Estimated by a model fitted to DFT

[ML-hybrid DFT (HSE06)] silicon-I, complex formed by Co on a lattice site and a vanadium interstitial: E_bind for (Co_Si-vanadium_i)^{0} from Co_Si^{1-} + vanadium_i^{1+} (positive = bound) = 1.36 eV
[ML-HSE06] zinc-blende InP, Mn interstitial adjacent to Ti at a site normally held by In: binding energy of the complex formed via Ti_In(+1) + Mn_i(0) → Ti_In–Mn_i(+1) = 0.33 eV
[ML-HSE06] wurtzite AlN, Cl replacing a N atom paired with interstitial N (remark: shallow levels aren't counted): -1/-2 thermodynamic level (from VBM) = 5.52 eV
[ML-HSE06] 4H-SiC, substitutional P on the Si sublattice next to a Na interstitial: binding energy of the pair in charge state 0 = 0.29 eV
[ML-predicted HSE06] monoclinic HfO2, Be at a Hf site next to an Y atom occupying a Hf site: binding energy (positive if they attract) (Be_Hf(+1) + Y_Hf(0) → Be_Hf–Y_Hf(+1)) = 1.39 eV
[estimated HSE06] α-quartz SiO2 (P3221), nearest-neighbour pair of an extra Be atom between lattice sites and Ge on the Si sublattice: neutral-state association energy = 1.34 eV
[ML-predicted HSE06] α-Al2O3, first-neighbour pair formed by Fe on the Al sublattice and Fe substituting for Al: stabilization energy of the pair in Fe_Al(+1) + Fe_Al(+1) → Fe_Al–Fe_Al(+2) = -0.21 eV
[ML-predicted HSE06] cubic Sc2O3, Ca on Sc's site next to interstitial C: energy released by the reaction Ca_Sc(-1) + C_i(-2) → Ca_Sc–C_i(-3) = -0.36 eV
[surrogate HSE06] zinc-blende ZnTe, vacancy-assisted S on Te sites (with V_Te) in charge state -2: activation energy for migration = 2.21 eV
[ML-estimated HSE06] hexagonal La2O3, Sn substituting for La beside a Ge_La substitution: binding energy of the complex formed via Ge_La(-1) + Sn_La(+1) → Ge_La–Sn_La(0) = 0.43 eV
[estimated HSE06] bulk 2H-MoS2, Cu_i defect and the Cu_Mo substitutional defect on neighbouring sites: binding energy of the -1 complex = 1.38 eV
[ML-r2SCAN] bixbyite In2O3, diffusing Ge interstitials, q = +4: migration barrier = 1.5 eV
[surrogate HSE06] monoclinic ZrO2, Ba_Zr substitution paired with niobium replacing a zirconium atom: binding energy for Ba_Zr(-2) + Nb_Zr(0) → Ba_Zr–Nb_Zr(-2) = 0.2 eV
[surrogate r2SCAN] C (Fd-3m), 0 state of vacancy-assisted Hf on C sites (with V_C), diamond-cubic: long-range migration barrier = 9.32 eV
[ML-estimated r2SCAN] anatase TiO2, P_O bound to a nearest-neighbour O vacancy, q = +1: kinetic barrier to long-range diffusion = 2.08 eV
[ML-estimated HSE06] α-GaN, complex of a W_Ga substitution and a Be_i interstitial (remark: shallow levels aren't counted): E(+1/0) − E_VBM = 3.16 eV